Learned estimates of DFT results for real and hypothetical materials (not simulated directly).

Crystal, Symmetry, Method, Remark, Result
Eu2NAs, Cc, ML-r²SCAN+rVV10, -, G-modulus 32.7 GPa
Sr6SbP3, P21/m, ML-r²SCAN+rVV10, without LO-TO splitting, maximum zone-center phonon frequency (no LO-TO splitting) 266 cm^-1
amorphous B56Co36Y8 oxynitride with 50% N, -, ML-r2SCAN, a learned potential made the glass, static relative permittivity ε_r 9.8
TiPt5Si, Cmcm, ML-r2SCAN, -, bulk modulus B 240 GPa